According to an ML model of a learned potential, amorphous arsenic-selenium (39 at.% As and 61 at.% Se) has a density of 4.2 g/cm3.
According to ML-r2SCAN with HSE06's shift, amorphous Si93Ni7 oxynitride with 10% N (remark: a learned potential made the glass; this method failed a lab check) has an estimated band gap energy by the Tauc method of 5.5 eV.
According to ML-r2SCAN+rVV10, quasi-harmonic to first order, Ag2CdGeTe4 (space group #10) has a r²SCAN orientation-averaged coefficient of linear thermal expansion at 300 K of 20 ppm/°C.
At the ML-r²SCAN level, intermetallic ZrRh (space group #63) shows an estimated bandgap energy of 0.0 eV.
According to ML-r2SCAN+rVV10, Ba4Na5Zn3Si2Bi9 (space group #186) has a formation energy from the elements of -0.6 eV atom⁻¹.
At the ML-r²SCAN level, the (112) surface of Sr2SnS4 (space group Pnma) shows a VBM depth below vacuum of 5.4 eV.
According to ML-r²SCAN, a largely disordered Tl3Ir gate on a-ZrO2, interfacial oxygen 4.5 nm⁻² (remark: a learned potential made the glass; this method failed a lab check) has an effective work function (EWF) of 4.8 eV.
At the ML-r²SCAN level, a crystalline Ta3NbC4 gate on a-HfO2, interfacial oxygen 7 nm⁻² (remark: a learned potential made the glass; this method failed a lab check) shows an effective work function (EWF) of 4.1 eV.
At the ML-r²SCAN level, the (001) Hf9Ti6AlSi6P9 surface (space group #13) shows an E_surf of 1.3 J/m^2.
At the ML-r2SCAN+rVV10 level, a neutral Ag vacancy in AgNb2Te4 (space group Pm) (Ag-rich) shows an E_f of 0.1 eV.
According to ML-r2SCAN+rVV10, Rb2MgTe2MoS2 (space group P21) has an isotopically pure average lattice thermal conductivity at 300 K (r2SCAN, BTE) of 0.6 W/m·K.
According to ML-GGA-PBEsol, lithium yttrium telluride (LiY5Te4) (space group #87) has a bulk resistivity at room temperature of 58 μΩ-cm.
According to ML-r2SCAN+rVV10 with HSE06 band edges, Ni(001) on LaScO3(001) (orthorhombic perovskite structure) has an electron barrier height of 2.3 eV.
According to ML-r²SCAN, aluminum chromium selenide (AlCr2Se4) (space group #227) has a bulk resistivity at room temperature of 85 μΩ-cm.
According to ML-r²SCAN, intermetallic La2Y3Mg10Cu5 (space group #42) has an ω_p of 2.8 eV.
According to ML-r2SCAN+rVV10 on a learned potential's paths, vacancy-mediated Zn self-diffusion in BeZn2CdTe5S2 (space group #31) (ion charge: 2, path: the easiest) has an E_mig of 0.9 eV.